# A fitted model's guesses for possibly hypothetical materials (not first-principles results)

ML-r2SCAN with HSE06 band edges gives YCu5 on Ga2AsP(001) (remark: this method failed a lab check) a φ<sub>Bn</sub> of 0.8 eV.